ML estimates for real and hypothetical materials (not simulated directly).

[ML-r²SCAN+SOC] monoclinic Ca₂Hf₃Te₈ (C2/m): spin-splitting parameter α of the valence band = 0.0000 eV Å